* Ag3CrTaSi (R3m, rhombohedral): ML-r²SCAN, quasi-harmonic to first order r²SCAN orientation-averaged coefficient of linear thermal expansion at 300 K 14.6 ppm/K
* La2Ni3 (Cmcm): ML-r²SCAN, quasi-harmonic to first order r²SCAN orientation-averaged coefficient of linear thermal expansion at 300 K 12.6 ppm/K
* Cu3Ni (Pm-3m, cubic): ML-DFT (r2SCAN) direction-averaged coefficient of linear thermal expansion (CLTE) at 300 K 13.3 ppm/K
* silver aluminum telluride (AgAlTe2) (I-42d, tetragonal): ML-DFT (r2SCAN) direction-averaged coefficient of linear thermal expansion (CLTE) at 300 K 7.3 ppm/K
* AuAg2Sc3 (P4/mmm, tetragonal): ML-DFT (r2SCAN) direction-averaged coefficient of linear thermal expansion (CLTE) at 300 K 13.5 ppm/K
* molybdenum phosphide (MoP) (P4/mmm, tetragonal): ML-r²SCAN, quasi-harmonic to first order r²SCAN orientation-averaged coefficient of linear thermal expansion at 300 K 7.2 ppm/K
* Ru3Cu4Mg6Ca2O20 (Fd-3m, cubic): ML-r²SCAN, quasi-harmonic to first order r²SCAN orientation-averaged coefficient of linear thermal expansion at 300 K 8.4 ppm/K
* Nb5Ti2 (C2/m, monoclinic): ML-DFT (r2SCAN) direction-averaged coefficient of linear thermal expansion (CLTE) at 300 K 7.6 ppm/K